# ML estimates for materials that may not exist (not calculations)

Formula  Functional  Remark  Result
GaSb/In0.125Al0.375Ga0.5As on InP(001)  ML-HSE06 + spin-orbit coupling  this method failed a lab check  valence-band offset (first layer minus the second layer) 0.92 eV
Fm-3m Al(111) on C2/m ZnV2O6(001)  ML-r²SCAN+rVV10  this method failed a lab check  work of interfacial separation 1.25 J m-2